Surrogate-model predictions

ML-predicted HSE06 predicts that the first-neighbour pair formed by Fe occupying one La site and a single Br atom replacing O in rhombohedral LaAlO3 has a reaction energy gain for Br_O(+1) + Fe_La(-2) → Br_O–Fe_La(-1) of 1.24 eV. ML-predicted HSE06 gives Ti in place of one B atom beside Al in place of one B atom in bulk hexagonal BN a complex binding energy for total charge -1 of 0.7 eV. ML-predicted HSE06 gives the C_i-Na_i pair in α-quartz SiO2 a binding energy (positive if they attract) (C_i(+1) + Na_i(+1) → C_i–Na_i(+2)) of -0.8 eV. ML-predicted HSE06 predicts that a complex of Se substituting for Si and C at an interstitial site at nearest-neighbour separation in 4H-SiC has a fixed-charge binding energy (q = -1) of 2.4 eV. surrogate HSE06 gives Nb at a site normally held by Zr with interstitial C as its nearest neighbour in baddeleyite (ZrO2) a binding energy, neutral complex from neutral partners of 1.11 eV. surrogate HSE06 predicts that a nearest-neighbor pair of As replacing a Ga atom and an Al_Ga substitution in wurtzite GaN (P63mc) has an energy lowering upon pairing, Al_Ga(0) + As_Ga(+2) → Al_Ga–As_Ga(+2) of -0.03 eV. ML-estimated HSE06 gives an extra, interstitial Hf atom paired with a Ni atom at an interstitial site in monoclinic HfO2 a binding energy (Fermi level at mid-gap) of 0 eV. ML-HSE06 gives a complex of a zirconium atom occupying a gallium site and a hydrogen interstitial in zinc-blende GaAs a binding energy (positive if they attract) (Zr_Ga(+1) + H_i(+1) → Zr_Ga–H_i(+2)) of -0.18 eV. surrogate HSE06 predicts that substitutional gallium on the germanium sublattice next to potassium substituting for germanium in germanium has a binding energy (positive if they attract) (Ga_Ge(-1) + K_Ge(+1) + h⁺ → Ga_Ge–K_Ge(+1)) of 0.99 eV. surrogate HSE06 predicts that the Cd_Ga-Zr_In pair in crystalline InGaZnO4, with Ga and Zn ordered in rows has a binding energy (Fermi level at the valence band's top) of 0.05 eV. ML-estimated HSE06 gives the K_i defect adjacent to Mn on the Ge sublattice in rutile GeO2 a fixed-charge binding energy for Mn_Ge(0) + K_i(+1) → Mn_Ge–K_i(+1) of 0.22 eV. estimated HSE06 predicts that the 1NN complex of interstitial N with substitutional P on the Al site in wurtzite AlN has a fixed-charge binding energy (q = +1) of 2.5 eV.